About these data: all values are estimated by a machine-learned model of the named method and are neither calculated nor measured. Some random noise has been added.

For the Os/Si(110) interface with an interstitial B atom (remark: an idealized interface), the segregation energy (negative when the best interface site is more stable than a site inside the semiconductor) expected from ML-predicted r2SCAN is about -3.9 eV.
Entry for the Ni_i defect next to Ta at an interstitial site in Si (Fd-3m): ML-predicted HSE06 binding energy (neutral pair relative to its separate neutral parts, positive if bound) = 1.3 eV.
With the ML-predicted r2SCAN functional, the segregation energy (best interface site versus semiconductor bulk, negative values favour pile-up) for a single Cu interstitial at the plane of contact between Ti5Si3 (Mn5Si3 type) and Ge(001) (remark: an idealized interface) works out to -1.9 eV.
The short answer is that the ML-predicted HSE06 binding energy for the O_i defect in the first coordination shell of the C-on-O substitution in bixbyite Y2O3 (remark: all defects neutral) is 3.5 eV.
Checked the ML-predicted HSE06 neutral complex binding energy for GaP with one N atom in an interstitial position sitting right next to Br at a site normally held by P and got about 1.96 eV.
With the ML-predicted r2SCAN functional, the interface segregation energy (lowest-energy interface site minus semiconductor bulk site) for one Al atom in place of a host Si atom at the plane of contact between Ta5Si3 and Si(111) (remark: an idealized interface) works out to about -1.53 eV.
The short answer is that the ML-predicted HSE06 binding energy for the nearest-neighbour configuration of Mg substituting for Ge and a single Ni interstitial in germanium (remark: all defects neutral) is 1.5 eV.
Modelling one N atom in place of a host Ge atom sitting between the ScGa3 film and the Ge(110) surface (remark: an idealized interface) with ML-predicted r2SCAN, one finds that the minimum segregation energy (interface minus semiconductor interior, at the most favourable site) is -1.88 eV.
Evaluating the binding energy (cost of moving the two defects far apart, all species neutral) for substitutional Be on the In site as a nearest neighbour of Hf occupying one Ga site in InGaAs2 (P-4m2) with ML-predicted HSE06 gives about 0.9 eV.
Based on ML-predicted r2SCAN, the segregation energy (final minus initial energy as the dopant leaves the semiconductor interior for the best interface site) for Al on a host lattice site at the plane of contact between Re (hcp) and Ge(001) (remark: an idealized interface) is estimated at -1.5 eV.
Based on ML-predicted r2SCAN, the dopant segregation energy for one Mn atom in an interstitial position at the amorphous AlLaO3/Ge(001) interface (remark: an idealized interface; a learned potential made the glass) is estimated at -1.3 eV.
In the ML-predicted HSE06 description of the Pt_i defect in the first coordination shell of substitutional Sn on the N site in Si2N2O, the pair binding energy (neutral charge states, negative if unbound) is 6.2 eV.
Based on ML-predicted r2SCAN, the best-site segregation energy for an extra Co atom between lattice sites at the Ge(110) face beneath a layer of C49-TiSi2 (remark: an idealized interface) is estimated at about -2.5 eV.
At the ML-predicted r2SCAN level, the relaxed separation energy per unit area for the Mo(110)-on-X1 oxyorthosilicate-type La2SiO5(-101) interface carrying 6.2 atoms/nm² of B (remark: not checked against measurements) is 0.8 J/m2.
Result for a pair of adjacent defects in bulk 2H-MoS2 comprising Ba substituting for Mo and a single Fe interstitial, ML-predicted HSE06 level, neutral binding energy (referenced to the two isolated neutral defects, positive if pairing is favoured): 1.71 eV.
